Crystal; Symmetry; System; Theory; Remark; Result
titanium monotelluride–InAlP₂(001) interface; -; -; ML-r²SCAN with HSE06 band edges; this method failed a lab check; barrier height ΦBn 1.0 eV
I41/amd MoB(001) on Fm-3m RbF(100); -; -; ML-r²SCAN+rVV10 with HSE06 band edges; this method failed a lab check; barrier height ΦBn 2.6 eV
ZrTiO4; I41/amd; C on O's site; ML-r²SCAN with HSE06 band edges; further charges may be stable; transition level ε(0/1-) measured from the VBM 3.0 eV
ScPtIn₅; P4/mmm, No. 123; (112) facet; ML-r2SCAN; -; workfunction 4.2 eV